Estimates, from a fitted model

Columns: ML-estimated bulk modulus [GPa]; ML-estimated Debye temperature θ_D [kelvins]; ML-estimated mean atomic volume [Å³]; ML-estimated formation enthalpy [eV/atom]
Sm2Pt2O7 | 209 414 12.4 -2.21
Sr2Y(BaO2)4 | 83 331 19.2 -3.10
CsVGe2O6 | 71 367 15.0 -2.18
NbRh8 (I4/mmm) | 264 452 14.1 -0.24
dicalcium iron hexahydride | 62 585 9.7 -0.57
Ti2.56Pd1.065Ni0.355Si0.02 | 156 341 15.7 -0.44
FOPr | 122 385 15.2 -4.16
Co0.81Pt0.19 | 203 378 12.0 -0.07